Machine-learned estimates follow: all values approximate what the named method would give, and none is a calculation or measurement. Some random noise has been added.

The entry for a defect pair in Sc2O3 (Ia-3) with the Cd_Sc substitutional defect next to substitutional Br on the O site records the ML-estimated HSE06 binding energy (cost of moving the two defects far apart, all species neutral) as about 5.12 eV.
Modelling interstitial Sc and the Cl_i defect side by side in fluorite CaF2 with ML-estimated HSE06, one finds that the neutral complex binding energy is 7.5 eV.
ML-estimated HSE06 full dissociation energy (cost of separating the cluster into a vacancy and individual dopants, all neutral) for a dopant-vacancy complex of composition Al3MgV in Si: 5.1 eV.
The ML-estimated r2SCAN functional places the segregation energy for Mg at a site normally held by Si at the Si(001) face beneath a layer of Nb2Se (relaxed from COD 2106860) (remark: an idealized interface) at -3.13 eV.
ML-estimated HSE06 interstitial trapping energy (energy before capture minus energy after, neutral charge states throughout) for a vacant site bordered by four N in substitutional positions in silicon with a single Hf interstitial attached: 0.98 eV.
Going by ML-estimated HSE06, the complex binding energy (sum of the two neutral formation energies minus that of the neutral pair) for a single Pt interstitial in the first coordination shell of the Ag interstitial in cubic BN should be 2.7 eV.
ML-estimated r2SCAN work of separation for Ga(010) bonded to VN(110) (rock salt structure) with S impurities at 4.2e14 cm⁻² in between (remark: not checked against measurements): 1.0 J/m².
We report the ML-estimated r2SCAN interface segregation energy (referenced to the dopant inside the semiconductor, negative if the best interface site attracts it) for Ti2AlN on Si(001) with Ge on a host lattice site at the interface (remark: an idealized interface) as 0.0 eV.
For a single O atom replacing S with substitutional N on the S site as its nearest neighbour in bulk 2H-WS2, the neutral binding energy (referenced to the two isolated neutral defects, positive if pairing is favoured) expected from ML-estimated HSE06 is about 0.31 eV.
Next is P occupying one Ge site sitting between the Ti5Si3 film and the Ge(001) surface (remark: an idealized interface), where ML-estimated r2SCAN puts the dopant segregation energy (positive if the dopant prefers the semiconductor interior to every interface site) at -1.9 eV.
The entry for the complex formed when interstitial Zn joins a monovacancy with four C substituted in its first shell in Si records the ML-estimated HSE06 interstitial binding energy (relative to the existing neutral cluster and a distant neutral interstitial, positive if bound) as 4.7 eV.
The ML-estimated HSE06 number for the pair dissociation energy (energy needed to split the neutral pair into isolated neutral defects) of the nearest-neighbour configuration of Y occupying one Ge site and the Co interstitial in germanium is 1.9 eV.
Here the relaxed adhesion energy (work per area to split the interface, minimized over which surface keeps the impurity) for Ir(111) deposited over 12.3 O atoms per square nanometre on rock salt-type KCl(001) (remark: not checked against measurements) is given by ML-estimated r2SCAN as 0.12 J/m2.
